Estimates for ideal, clean interfaces

[ML-predicted r2SCAN+rVV10] SrO (100) [Fm-3m]/SrSnO3 (101) [Pnma] junction: work of separation = 1.22 J/m²
[ML-predicted r2SCAN+rVV10] La (0001) [P63/mmc]/Ta2O5 (110) [C2/c] junction (remark: this method failed a lab check: work of separation): work of separation = 2.36 J/m²
[ML-predicted r2SCAN+rVV10] Pm-3m TlCl(110) on Fm-3m RbBr(100): work of separation = 0.27 J/m²
[ML-predicted r2SCAN+rVV10] Ag2O (100) [Pn-3m]/MgSe2 (100) [Pa-3] junction: work of separation = 1.69 J/m²
[ML-predicted r2SCAN+rVV10] HoTl (110) [Pm-3m]/NdAlO3 (10-14) [R-3c] junction (remark: this method failed a lab check: work of separation): work of separation = 1.85 J/m²
[ML-predicted r2SCAN+rVV10] Y (0001) in contact with ZrSi (210) (FeB structure) (remark: this method has passed no lab check, and failed one on pairs that react): work of separation = 2.5 J/m²
[ML-predicted r2SCAN+rVV10] Bi2Ti4O11 (100) [C2/c]/SrNb6O16 (010) [Amm2] junction: work of separation = 0.84 J/m²
[ML-predicted r2SCAN+rVV10] TaRu (101) [P4/mmm]/V3Si (100) [Pm-3n] junction: work of separation = 4.68 J/m²